Estimated by a model fitted to DFT

AlN(11-20) (P6₃mc) on MnF₂(100) (P4₂/mnm) by ML-estimated r²SCAN+rVV10 → interfacial work of separation 1.8 J m-2
CoPt(100) (P4/mmm) on Pt(100) (Fm-3m) by ML-estimated r²SCAN+rVV10 → interfacial work of separation 4.8 J m-2
TiRe(110) (Pm-3m) on BaMg₂P₂(0001) (P-3m1) by ML-estimated r²SCAN+rVV10 (remark: this method failed a lab check: work of separation) → interfacial work of separation 2 J m-2
IrP₃(110) (Im-3) on HoAuSn(110) (F-43m) by ML-estimated r²SCAN+rVV10 → interfacial work of separation 2.4 J m-2
YZn(110) (Pm-3m) on Ag₃Sn(100) (Pmmn) by ML-estimated r²SCAN+rVV10 → interfacial work of separation 2.1 J m-2
NdGa₂(10-11) (P6/mmm) on Li₃P(10-10) (P6₃/mmc) by ML-estimated r²SCAN+rVV10 (remark: this method failed a lab check: work of separation) → interfacial work of separation 1.1 J m-2
BaNb₄O₆(100) (P4/mmm) on YP(100) (Fm-3m) by ML-estimated r²SCAN+rVV10 → interfacial work of separation 2 J m-2
AlB₂(0001) (P6/mmm) on NiTe₂(0001) (P-3m1) by ML-estimated r²SCAN+rVV10 → interfacial work of separation 0.8 J m-2
P63/mmc Pt2B(0001) on Fm-3m Xe(110) by ML-estimated r²SCAN+rVV10 (remark: this method failed a lab check: work of separation) → interfacial work of separation 0.3 J m-2
PtCoO₂(0001) (R-3m) on Ca₃BiN(100) (Pm-3m) by ML-estimated r²SCAN+rVV10 (remark: this method failed a lab check: work of separation) → interfacial work of separation 2.9 J m-2
Pm-3m Ti3AlN(100) on Fm-3m Cu(111) by ML-estimated r²SCAN+rVV10 → interfacial work of separation 3.2 J m-2
I4/mmm In(101) on Fm-3m TbTe(100) by ML-estimated r²SCAN+rVV10 → interfacial work of separation 0.8 J m-2
SrNb₄O₆(001) (P4/mmm) on SiC₂N₄(100) (Pn-3m) by ML-estimated r²SCAN+rVV10 (remark: this method failed a lab check: work of separation) → interfacial work of separation 1.6 J m-2
TiB₂(0001) (P6/mmm) on Pt₃Te₄(0001) (R-3m) by ML-estimated r²SCAN+rVV10 → interfacial work of separation 2.8 J m-2
Pd(100) (Fm-3m) on ZrAl₃(001) (I4/mmm) by ML-estimated r²SCAN+rVV10 → interfacial work of separation 5.9 J m-2
NbN(10-10) (P-6m2) on PbTiO₃(210) (P4mm) by ML-estimated r²SCAN+rVV10 (remark: this method failed a lab check: work of separation) → interfacial work of separation 1.1 J m-2
P4/mmm FePt(001) on Pnma YCuS2(100) by ML-estimated r²SCAN+rVV10 (remark: this method failed a lab check: work of separation) → interfacial work of separation 2 J m-2
Sc₃InN(110) (Pm-3m) on Cu₂O(110) (Pn-3m) by ML-estimated r²SCAN+rVV10 (remark: this method failed a lab check: work of separation) → interfacial work of separation 3.9 J m-2
Pd₇Se₄(100) (P2₁2₁2) on Nb₃Si(100) (P4₂/n) by ML-estimated r²SCAN+rVV10 → interfacial work of separation 4.2 J m-2
TiSe(10-10) (P6₃/mmc) on LaCuO₃(01-12) (R-3c) by ML-estimated r²SCAN+rVV10 → interfacial work of separation 3.8 J m-2
AlGaN₂(010) (Pmc2₁) [wurtzite (10-10)] on MgGeN₂(100) (Pna2₁) by ML-estimated r²SCAN+rVV10 → interfacial work of separation 3.8 J m-2
RhSi(111) (P2₁3) on Pr(0001) (P6₃/mmc) by ML-estimated r²SCAN+rVV10 → interfacial work of separation 3.8 J m-2
Cu₃Au(110) (Pm-3m) on Ti₂C(110) (Fd-3m) by ML-estimated r²SCAN+rVV10 → interfacial work of separation 4.2 J m-2
SrRuO₃(010) (Pnma) on Au(110) (Fm-3m) by ML-estimated r²SCAN+rVV10 → interfacial work of separation 1.5 J m-2